Estimates, from a fitted model

Columns: ML-estimated band-gap energy [electron volts]; ML-estimated shear modulus [GPa]; ML-estimated bulk modulus [gigapascals]
C2H7Ga0.6B2.4S = 4.83 6.5 11.3
In5Ge4P3O23 = 4.67 48.4 106
Br1 Ce1 O1 = 3.09 30.9 53
Sr1.2Ca0.8VO4 = 0.53 74 132
Ir0.9Rh0.1P2 = 0.97 133 217
In0.7Sc1.3O3 = 4.74 77 183
Bi1 Co2 Li1 O5 = 1.08 54 113
Sn0.747Si0.083V0.155Se2 = 1.08 13.6 27.5